Estimates, from a fitted model

For each compound: ML-estimated highest phonon frequency [cm⁻¹]; ML-estimated formation enthalpy [eV/atom]
K3Er2F9: 488 -3.84
CaSr3Ta2O9: 848 -3.35
LiMnMoAs3: 350 -0.43
monoclinic CsLaO12Ta4 (P21/c): 931 -3.18
NaTiHO3: 2030 -2.44
Nd4Fe2O9: 664 -3.09
Er3Pr2Li3O9: 637 -3.36
CoFe0.56Cr1.44O4: 672 -1.99
Rb2PdBr4: 241 -1.41
SrTc0.95Cl0.05O3: 745 -2.45
Na2MnTiO4: 654 -2.55
ZrWN2: 634 -1.19
Al2BaS4: 525 -1.81
CoSb5Te12: 182 -0.10
Na4Pd5S7: 375 -0.72
CsNa3Re3BO14: 1227 -1.99
As2Ta3Te6: 236 -0.47
KNiC2: 1945 0.15
Gd3HoOF10: 538 -4.32
LiRhC2: 1523 -0.01
Cs2NaMnF6: 541 -3.02
tetragonal Rb2PdCl4 (P4/mmm): 328 -1.65
V4GaTe8: 282 -0.51
NiMo0.01W0.99O4: 895 -1.94